ML-DFT (r2SCAN) gives NaGa(SeO₃)₂ (space group P2₁) (temperature: 300) a direction-averaged phonon thermal conductivity of the isotopically pure crystal at room temperature from the Boltzmann transport equation with r2SCAN of 2.2 W/(m·K).

ML-DFT (r2SCAN) gives AgC₃N₄H₂ (space group Pna2₁) a modulus of elasticity in shear of 8 GPa.